Machine-learning estimates, not calculations

Compound, Method, Remark, Work of separation [J/m²]
P63/mmc Sr(10-10) on P4/nmm LaOF(101), estimated r²SCAN+rVV10, this method failed a lab check: work of separation, 0.76
Ni2Si(101)–Li(110) interface, estimated r²SCAN+rVV10, "this method has passed no lab check, and failed one on pairs that react", 2.56
cubic LaMg2(111) on top of orthorhombic RuAs2(010), estimated r²SCAN+rVV10, this method failed a lab check: work of separation, 2.76
TiN(110)–Mg(0001) interface, estimated r²SCAN+rVV10, "this method has passed no lab check, and failed one on pairs that react", 2.15
Pd(111) on YF3(001) (β-YF3 structure), estimated r²SCAN+rVV10, this method failed a lab check: a work of adhesion's change between two substrates, 0.72
Ta-terminated TaB2(0001)–V(110) interface, estimated r²SCAN+rVV10, "this method has passed no lab check, and failed one on pairs that react", 5.51
cubic NaBr(110) on top of tetragonal AgInS2(101), estimated r²SCAN+rVV10, -, 0.35
Ta2B(101)–Ta(110) interface, estimated r²SCAN+rVV10, "this method has passed no lab check, and failed one on pairs that react", 4.79
rhombohedral NaYS2(10-14) on top of orthorhombic Ag2SO4(011), estimated r²SCAN+rVV10, -, 1.05
rhombohedral Y2C(0001) on top of cubic Rb2TeCl6(111), estimated r²SCAN+rVV10, this method failed a lab check: work of separation, 2.75
tetragonal FeNi(001) on top of cubic Laves phase MgCu2(100), estimated r²SCAN+rVV10, -, 2.99
I4/mmm Na2HgO2(001) on Fm-3m LuN(100), estimated r²SCAN+rVV10, -, 1.96
tetragonal Ti2N(210) on top of orthorhombic LaAsTe(001), estimated r²SCAN+rVV10, this method failed a lab check: work of separation, 1.77
rhombohedral KErTe2(10-14) on top of tetragonal PbClF(001), estimated r²SCAN+rVV10, -, 0.35
Nb-terminated Nb2AlC(0001)–Ce(001) interface, estimated r²SCAN+rVV10, "this method has passed no lab check, and failed one on pairs that react", 3.39
P63/mmc MgMoN2(10-10) on R-3c InF3(01-12), estimated r²SCAN+rVV10, -, 1.67